Surrogate-model predictions

According to ML-DFT-HSE06, sodium at an interstitial site paired with aluminum-site germanium in sapphire (aluminium oxide) (remark: shallow levels aren't counted) has a transition level below conduction band (+2/0) of 3.11 eV. According to surrogate DFT-HSE06, interstitial oxygen paired with gallium-site sodium in beta-gallia (remark: shallow levels aren't counted) has a transition level below conduction band (+2/+1) of 3.57 eV. At the estimated DFT-HSE06 level, copper at an interstitial site paired with a missing oxygen atom in zirconium orthosilicate in I41/amd, tetragonal (remark: shallow levels aren't counted) shows a transition level below conduction band (+3/+1) of 3.73 eV. At the ML-estimated DFT-HSE06 level, P on O's site next to S on O's site in alpha-quartz SiO2 in P3221 (remark: shallow levels aren't counted) shows a transition level below conduction band (+3/+2) of 7.14 eV. At the ML-predicted DFT-HSE06 level, Li on B's site next to a vacancy of N in BN in F-43m (remark: shallow levels aren't counted) shows a transition level below conduction band (0/-1) of 3.98 eV. At the ML-predicted DFT-HSE06 level, nitrogen at an interstitial site paired with yttrium-site molybdenum in cubic yttrium(III) oxide (remark: shallow levels aren't counted) shows a transition level below conduction band (-1/-2) of 1.51 eV. At the ML-estimated DFT-HSE06 level, Ga on O's site next to Zn on Zr's site in monoclinic ZrO2 in P21/c (remark: shallow levels aren't counted) shows a transition level below conduction band (+3/+1) of 2.8 eV. At the estimated DFT-HSE06 level, potassium at an interstitial site paired with phosphorus on a lattice site in diamond (carbon) (remark: shallow levels aren't counted) shows a transition level below conduction band (+2/+1) of 1.96 eV. According to ML-DFT-HSE06, a missing oxygen atom paired with beryllium-site titanium in α-beryllia (remark: shallow levels aren't counted) has a transition level below conduction band (+2/+1) of 5.7 eV. According to ML-predicted DFT-HSE06, germanium-site yttrium paired with oxygen-site fluorine in rutile germanium oxide (remark: shallow levels aren't counted) has a transition level below conduction band (+1/0) of 3.41 eV. At the estimated DFT-HSE06 level, a missing hafnium atom paired with hafnium-site arsenic in monoclinic hafnium dioxide in P21/c, monoclinic (remark: shallow levels aren't counted) shows a transition level below conduction band (-3/-5) of 1.48 eV. According to ML-DFT-HSE06, titanium-site silicon paired with strontium-site silicon in tetragonal strontium titanium oxide (remark: shallow levels aren't counted) has a transition level below conduction band (+2/0) of 0.33 eV.